Surrogate-model predictions

According to ML-predicted HSE06 hybrid DFT, Hf_i migration in Ge (2+ charge state) has a migration barrier of 1.59 eV.
According to ML-estimated HSE06 hybrid DFT, interstitial C next to interstitial Ni in h-BN (P63/mmc) has a binding energy E_b for E_F = E_v + E_g/2 (energy released on pairing) of 2.23 eV.
According to ML-estimated HSE06 hybrid DFT, a pair made of As-site Cl and Ga-site Sn (ClAs–SnGa) in GaAs has a binding energy E_b for (Cl_As-Sn_Ga)^{1-} formed from Cl_As^{0} + Sn_Ga^{1+} + 2 e⁻ (energy released on pairing) of 0.69 eV.
At the estimated HSE06 hybrid DFT level, Ti on Zn's site next to interstitial Zn in wurtzite ZnO (P63mc) shows a binding energy E_b for (Ti_Zn-Zn_i)^{2+} formed from Ti_Zn^{1+} + Zn_i^{2+} + e⁻ (energy released on pairing) of -0.06 eV.
According to surrogate HSE06 hybrid DFT, Fe on Al's site next to Ga on O's site in α-Al2O3 (R-3c) has a binding energy E_b for E_F = E_v + E_g/2 (energy released on pairing) of 1.83 eV.
At the ML-predicted r2SCAN meta-GGA level, Sb migration by the interstitial mechanism in GeO2 (P42/mnm) (rutile, charge +3) shows a migration barrier of 1.71 eV.
According to ML-r2SCAN meta-GGA, Sc_i migration in GaN (3+ charge state) has a migration barrier of 1.65 eV.
At the ML-HSE06 hybrid DFT level, a pair made of interstitial C and interstitial Cl (C_i–Cl_i) in MgO (remark: shallow levels aren't counted) shows a trap level E_t − E_v (3+/2+) of 1.88 eV.